| Crystal | Functional | Remark | per-atom formation energy [eV/atom] |
|---|---|---|---|
| amorphous Mg98Al2 oxide | ML-r2SCAN+rVV10 | a learned potential made the glass | -2.80 |
| amorphous Sr83N17 oxide | ML-r2SCAN+rVV10 | a learned potential made the glass | -2.77 |
| Fe0.64Pb0.2P0.16 glass | ML-r²SCAN | a learned potential made the glass | 0.07 |
| amorphous B94Fe6 oxynitride with 50% N | ML-r2SCAN+rVV10 | a learned potential made the glass | -1.65 |
| amorphous Sb0.54Se0.38In0.08 | ML-r2SCAN+rVV10 | a learned potential made the glass | -0.12 |
| amorphous In0.64Ta0.14Ga0.14Ti0.08O1.68 | ML-r2SCAN+rVV10 | a learned potential made the glass | -2.18 |
| amorphous Sb39Ge33Te28 | ML-r2SCAN+rVV10 | a learned potential made the glass | 0.11 |
| amorphous S0.44Se0.33As0.23 | ML-r2SCAN+rVV10 | a learned potential made the glass | 0.03 |
| amorphous Si0.57Mg0.34Al0.09O1.61 | ML-r2SCAN+rVV10 | a learned potential made the glass | -3.00 |
| amorphous silicon aluminum oxynitride (Si0.91Al0.09O0.434N1.014) | ML-r2SCAN+rVV10 | a learned potential made the glass | -1.58 |
| amorphous Hf0.87Nb0.1Al0.03Ox | ML-r2SCAN+rVV10 | a learned potential made the glass | -3.63 |
| amorphous Hf0.33Si0.31Al0.23Sc0.13O1.82 | ML-r2SCAN+rVV10 | a learned potential made the glass | -3.37 |